These calculated values have been blurred a little, so none is exact.

Note that the approximate r2SCAN+rVV10 with HSE06 band edges conduction band lineup (Mo0.25W0.75Te2 measured from HfSSe) for a bilayer with W0.75Mo0.25Te2 on top of HfSSe (remark: unreliable, as it has next to no gap) is 1.03 eV.
Turning to the interface of MgS with GaAs, strained to GaAs (110), the approximate HSE06 + spin-orbit coupling valence band lineup (MgS measured from GaAs) amounts to about -2.73 eV.
In approximate HSE06, the charge-state transition level (2-/-) under the CBM associated with Be on Ga's site next to Li on Ga's site in beta-Ga2O3 (C2/m) is about 2.47 eV.
The short answer is that the approximate r²SCAN grain-boundary segregation free energy ΔG_seg for I in W at 700 K is -2.4 eV.
Based on approximate PBE0, the binding energy of the complex (positive if bound) for C_O³⁺ + Fe_Ga⁰ -> (C_O-Fe_Ga)³⁺ for a defect pair of C replacing O and Fe replacing Ga in monoclinic Ga2O3 is estimated at about 1.0 eV.
What does approximate r²SCAN give for the binding energy of the complex (positive if bound) for Ga_Si⁻ + Mg_Si⁰ -> (Ga_Si-Mg_Si)⁻ of a defect pair of Ga replacing Si and Mg replacing Si in α-quartz SiO2 (No. 154) (remark: the host may rearrange around Mg_Si(0))? about 0.83 eV.
Result for a defect pair of Al replacing Zn and Si replacing Zn in wurtzite ZnO, approximate HSE06 level, binding energy of the complex (positive if bound) for neutral pair from neutral constituents: -1.38 eV.
Turning to Ga migration by the vacancy mechanism in Ni (Fm-3m, fcc, on Ni's site, paired with a vacancy of Ni), the approximate r²SCAN solute-vacancy binding energy (positive = attractive) amounts to about 0.13 eV.
